{"formula": "Bi2Ti2O7 (bismuth pyrotitanate)", "sg": "I-42d, #122", "case": "hydrogen at an interstitial site, in the growth that favours it most", "xc": "ML-r2SCAN with HSE06 band edges", "remark": "further charges may be stable", "formation energy with Fermi level in mid gap [eV]": 0.3}
{"formula": "Na3AsO3S", "sg": "R3c", "case": "Bi on As's site, in the growth that favours it most", "xc": "ML-r2SCAN with HSE06 band edges", "remark": "further charges may be stable", "formation energy with Fermi level in mid gap [eV]": 1.7}